Estimated by a model fitted to DFT

Crystal  Functional  Remark  Work of separation [J/m²]
cubic LaPd₃ (100) on a cubic Co₂MnGa (100) substrate  estimated r2SCAN+rVV10  -  4.7
hexagonal ScB₂ (0001) on an orthorhombic CoGe₂ (110) substrate  estimated r2SCAN+rVV10  -  4.3
R-3c Zr3O(0001) on Im-3m Na(110)  estimated r2SCAN+rVV10  -  1.3
Be(0001) on SnO2(100) (rutile structure)  estimated r2SCAN+rVV10  this method failed a lab check: a work of adhesion's change between two substrates  3.1
rhombohedral Bi₂Te₂S (0001) on a trigonal Ag₂BaS₂ (0001) substrate  estimated r2SCAN+rVV10  -  0.6
Ag(001) on B-ended MgB2(10−14) (aluminium diboride structure)  estimated r2SCAN+rVV10  this method has passed no lab check, and failed one on pairs that react  1.8
rhombohedral LiPb (101̄1) on a monoclinic InTaO₄ (010) substrate  estimated r2SCAN+rVV10  this method failed a lab check: work of separation  1.9
hexagonal SrP (101̄0) on an orthorhombic BaZnF₄ (010) substrate  estimated r2SCAN+rVV10  -  0.9
tetragonal Hf₅Te₄ (110) on a cubic K₃OI (100) substrate  estimated r2SCAN+rVV10  this method failed a lab check: work of separation  1.2
monoclinic BaBiO₃ (101̄) on a cubic CdSe (110) substrate  estimated r2SCAN+rVV10  -  0.9
cubic CoAl (100) on a trigonal MgBr₂ (0001) substrate  estimated r2SCAN+rVV10  this method failed a lab check: work of separation  0.7
hexagonal LiO (112̄0) on a rhombohedral RbHoSe₂ (0001) substrate  estimated r2SCAN+rVV10  -  0.5
tetragonal TiAl₃ (101) on a cubic Ag (111) substrate  estimated r2SCAN+rVV10  -  2.5
tetragonal MnO₂ (110) on an orthorhombic Ba₃P₄ (110) substrate  estimated r2SCAN+rVV10  -  1.5
Pnma PtGe(001) on I41/a ZrGeO4(103)  estimated r2SCAN+rVV10  this method failed a lab check: work of separation  1.4
orthorhombic Cu₂GeTe₃ (121) on an orthorhombic NiGe (001) substrate  estimated r2SCAN+rVV10  -  1.3
Im-3m Mo(100) on R-3m PtCoO2(0001)  estimated r2SCAN+rVV10  -  6.3
R-3m MgCN2(01-12) on Fm-3m Rb2SnCl6(100)  estimated r2SCAN+rVV10  -  0.3
tetragonal Ni₃P (110) on a cubic Nb₃Ge (110) substrate  estimated r2SCAN+rVV10  -  4.3
tetragonal TaTe₄ (100) on a tetragonal Mo₅Si₃ (110) substrate  estimated r2SCAN+rVV10  -  2.2
cubic ThRh₃ (100) on a cubic V (100) substrate  estimated r2SCAN+rVV10  -  7.1
TaN (101̄0) [P6̄m2] on a cubic Ca (110) substrate  estimated r2SCAN+rVV10  -  1.7
cubic ScAl₃ (100) on a tetragonal Ti₂N (210) substrate  estimated r2SCAN+rVV10  -  3.4
Fm-3m HoTe(100) on Fd-3m C(111)  estimated r2SCAN+rVV10  this method failed a lab check: work of separation  2.5